Estimated by a model fitted to DFT

Crystal, Case, Theory, Result
zinc-blende SiC, single Li interstitial directly beside the Al-on-C substitution, estimated HSE06, charge-conserving binding energy for Al_C(+1) + Li_i(+1) → Al_C–Li_i(+2) 0.18 eV
wurtzite GaN, Sn on the Ga sublattice adjacent to interstitial C, ML-HSE06, charge-conserving binding energy for Sn_Ga(+1) + C_i(-1) + e⁻ → Sn_Ga–C_i(-1) 0.63 eV